Approximate values from a learned model for known or invented materials:

ML-HSE run on CuBiCl4 (#88) finished: estimated energy gap = 2.8 eV
ML-r²SCAN+rVV10 run on Sr2Y4Sb3Co2 (#139) finished: intraband plasma frequency = 1.9 eV
ML-DD-RSH-CAM run on ordered Ga1.5Al0.5O3 (#2), gallium self-interstitial (Ga_i) (remark: further charges may be stable) finished: trap level Et − Ev (0/+1) = 6.2 eV
ML-r²SCAN+rVV10 run on ZrN(100) [Fm-3m]/RbTbSe2(10-11) [R-3m] (remark: this method failed a lab check) finished: work of separation W_sep = 0.5 J m⁻²
ML-r²SCAN run on SnMnCa2O6 (#146) (remark: without LO-TO splitting) finished: highest optical phonon frequency at Γ = 709 cm^-1
ML-r²SCAN run on Sc5Ti3C6N2 (C2/m) finished: shear modulus = 135 GPa
ML-r²SCAN run on chromium monosilicide (#221), Cr–Si exchange defect, charge: 0 finished: site-exchange energy for two neighboring atoms = 1.5 eV
ML-r²SCAN run on Mo4V4Sr3Li2K3O24 (#5) finished: ΔHf = -2.6 eV per atom
an ML model of the study of a defect (r²SCAN, against HSE06's band edges) run on IrY3O6 (#148), hydrogen in an interstitial position (H_i) (remark: further charges may be stable) finished: defect formation energy E_f (EF at midgap, most favorable chemical potentials) = 1.7 eV
ML-r²SCAN+rVV10 with HSE06 band edges run on NiSi2(111)/monolayer SnSe junction (remark: this method failed a lab check) finished: n-type Schottky barrier height = 0.8 eV
ML-r²SCAN+rVV10 run on VSi2(11−21)–Hf(0001) interface (remark: this method failed a lab check) finished: work of separation W_sep = 4.1 J m⁻²
ML-r²SCAN run on Mn2BaP4 (#70), neutral barium vacancy (V_Ba), Ba-rich finished: defect formation enthalpy ΔHf = 4.1 eV
ML-r²SCAN+rVV10 run on Co2Al3Mg3Hf2Y3S18 (#75) finished: shear modulus = 36 GPa
ML-r²SCAN+rVV10 run on Sb37As20Bi43 glass (remark: a learned potential made the glass) finished: modulus of elasticity = 31 GPa
ML-r²SCAN run on Tl6Sr8O18 (#2) finished: ΔHf = -1.9 eV per atom
ML-r²SCAN+rVV10 run on GaN(11−20)–Ir(111) interface (remark: this method failed a lab check) finished: work of separation W_sep = 2.3 J m⁻²
ML-r²SCAN+rVV10 run on (001)-oriented HfBaN2 surface (#129) finished: E_vac − E_VBM = 2.1 eV
an ML model of the study of a defect (r²SCAN+rVV10, against HSE06's band edges) run on germanium diselenide (#122), substitutional arsenic on the selenium site (As_Se) (remark: further charges may be stable) finished: defect formation energy E_f (EF at midgap, most favorable chemical potentials) = 0.9 eV
ML-r²SCAN+rVV10 run on CuAu(101) on NbC(110) (rock salt structure) (remark: this method failed a lab check) finished: work of separation W_sep = 3.0 J m⁻²
ML-HSE run on gallium nitride (#186), substitutional cerium on the gallium site (Ce_Ga) (remark: further charges may be stable) finished: trap level Et − Ev (0/+1) = 2.3 eV
ML-r²SCAN run on Cr5TiP3 (#11) finished: shear modulus = 106 GPa
ML-r²SCAN with HSE06 band edges run on Pd3B/AlGaAs2(001) (remark: this method failed a lab check) finished: n-type Schottky barrier height = 1.0 eV
ML-HSE06 + spin-orbit coupling run on GaAs0.125Sb0.875/In0.5Al0.25Ga0.25As, strained to In0.6875Ga0.3125As (001) (remark: this method failed a lab check) finished: valence-band offset (GaAs0.125Sb0.875 minus In0.5Al0.25Ga0.25As) = 0.8 eV
ML-r²SCAN run on Ti8Zn2CaO19 (#1), neutral calcium vacancy (V_Ca), Ca-rich finished: defect formation enthalpy ΔHf = 9.4 eV
ML-r²SCAN run on (20-21)-oriented Zn2CaSb2 surface (#164) finished: E_vac − E_VBM = 4.0 eV
ML-r²SCAN+rVV10 with HSE06 band edges run on copper antimony diselenide (#62), substitutional zinc on the copper site (Zn_Cu) (remark: further charges may be stable) finished: trap level Et − Ev (0/+1) = 1.2 eV
ML-r²SCAN+rVV10 run on Cs2Sb2Pb7Br12 (#6) finished: CBM effective mass = 0.3 mₑ
ML-HSE06 + spin-orbit coupling run on CdSe/AlSb, strained to InP (001) (remark: this method failed a lab check) finished: valence-band offset (CdSe minus AlSb) = -1.3 eV
ML-RPBE run on (102)-oriented Mg4HgGe3 surface (#123) finished: Ead of Cl using RPBE = -1.5 eV
ML-r²SCAN+rVV10 run on 56WO3-44SnO2 glass (mol%) (remark: a learned potential made the glass) finished: formation energy per atom = -2.0 eV per atom
ML-HSE06 with spin-orbit coupling where it matters, averaged at 300 K, over all directions run on V2La2NaKO8 (#129) finished: HSE06 mean hole effective mass mh* = 6 mₑ
ML-r²SCAN with HSE06 band edges run on PdSrTeO6 (#149), oxygen vacancy (V_O) (remark: further charges may be stable) finished: trap level Et − Ev (−1/0) = 2.7 eV